# Estimates from a network trained on simulations for real and hypothetical materials

AlP0.5As0.5/In0.25Al0.75As0.5P0.5, coherently strained to (001)-oriented MgS0.8125Te0.1875 by ML-HSE06 + SOC (remark: this method failed a lab check) → barrier height for electrons going from AlAs0.5P0.5 to In0.25Al0.75As0.5P0.5 0.22 eV
In0.1875Al0.4375Ga0.375As0.8125P0.1875/Al0.625Ga0.375As0.6875Sb0.3125, coherently strained to (001)-oriented InP by ML-HSE06 + SOC (remark: this method failed a lab check) → barrier height for electrons going from In0.1875Al0.4375Ga0.375As0.8125P0.1875 to Al0.625Ga0.375As0.6875Sb0.3125 0.29 eV